Estimated by a model fitted to DFT

I41md NbP(103) on Fm-3m K2S(110) by ML-r2SCAN+rVV10 (remark: this method failed a lab check: work of separation) => work of separation 0.74 J/m²
B2 TbMg (110) deposited on cubic RhSi (110) by ML-r2SCAN+rVV10 => work of separation 2.94 J/m²
hexagonal WC (10-10) deposited on trigonal PtSe2 (0001) by ML-r2SCAN+rVV10 => work of separation 0.6 J/m²
orthorhombic Ru2Si (010) deposited on tetragonal Hf3Te2 (001) by ML-r2SCAN+rVV10 => work of separation 1.19 J/m²
tetragonal MoO2 (100) deposited on C49 ZrSi2 (010) by ML-r2SCAN+rVV10 => work of separation 2.45 J/m²
tetragonal Hf3Si2 (111) deposited on bcc W (111) by ML-r2SCAN+rVV10 => work of separation 4.8 J/m²
bcc Ta (110) deposited on hexagonal NbB2 (11-20) by ML-r2SCAN+rVV10 => work of separation 5.01 J/m²
TiAl (101)/Al-ended Ti3AlC2 (0001) interface by ML-r2SCAN+rVV10 (remark: this method has passed no lab check, and failed one on pairs that react) => work of separation 3.16 J/m²
cubic PrB6 (111) deposited on monoclinic CaGa4O7 (110) by ML-r2SCAN+rVV10 (remark: this method failed a lab check: work of separation) => work of separation 1.62 J/m²
orthorhombic FeP2 (101) deposited on cubic LaAlO3 (110) by ML-r2SCAN+rVV10 => work of separation 1.39 J/m²
I41/amd Mo2N(101) on R-3c CaCO3(10-11) by ML-r2SCAN+rVV10 (remark: this method failed a lab check: work of separation) => work of separation 1.01 J/m²
rhombohedral Al2O3 (01-12) deposited on cubic Na2Se (110) by ML-r2SCAN+rVV10 => work of separation 0.93 J/m²
cubic NiAl (110) deposited on tetragonal Nb3B2 (100) by ML-r2SCAN+rVV10 => work of separation 4.11 J/m²
fcc Au (110) deposited on cubic ZrOS (110) by ML-r2SCAN+rVV10 (remark: this method failed a lab check: work of separation) => work of separation 1.1 J/m²
orthorhombic VB (010) deposited on tetragonal CuAlS2 (101) by ML-r2SCAN+rVV10 (remark: this method failed a lab check: work of separation) => work of separation 2.29 J/m²
orthorhombic InOF (100) deposited on rhombohedral MgAl2Se4 (0001) by ML-r2SCAN+rVV10 => work of separation 0.45 J/m²